# Surrogate-model predictions for known or invented materials

Task: estimate the ML-r²SCAN result for Sc2Co5CuP2Au4 [Cmcm].
Answer: volume 14.3 Å³ per atom

Task: estimate the ML-r²SCANh result for RbPtOF3 [Pnma].
Answer: volume 15.8 Å³ per atom

Q: What does ML-r²SCAN give for Al₂Ag [No. 140]?
A: The volume is 16.7 Å³ per atom.

Task: estimate the ML-r²SCAN+rVV10 result for PtTa₂Te₇ [No. 12].
Answer: volume 27.7 Å³ per atom